Machine-learning estimates, not calculations

Nb(110) on CaSnO3(001) (orthorhombic perovskite structure) | estimated r²SCAN+rVV10 (remark: this method failed a lab check: a work of adhesion's change between two substrates) | work of separation 3.8 J m-2
P4/mmm CoPt(100) on Fm-3m Al(111) | estimated r²SCAN+rVV10 | work of separation 4.43 J m-2
CuZn (110) on a VC (110) substrate | estimated r²SCAN+rVV10 (remark: this method has passed no lab check, and failed one on pairs that react) | work of separation 3.38 J m-2
MgAu (100) on a Fe₂B (211) substrate | estimated r²SCAN+rVV10 | work of separation 2.78 J m-2
Hf₃Ge₂ (100) on a Ru (0001) substrate | estimated r²SCAN+rVV10 | work of separation 4.15 J m-2
PbTe (110) on a HoNiSb (110) substrate | estimated r²SCAN+rVV10 | work of separation 1.61 J m-2
Sr (001) on a MoO₂ (1̄01) substrate | estimated r²SCAN+rVV10 (remark: this method has passed no lab check, and failed one on pairs that react) | work of separation 2.18 J m-2
Fd-3m La2Zr2O7(110) on C2221 BaNb2O6(010) | estimated r²SCAN+rVV10 | work of separation 0.81 J m-2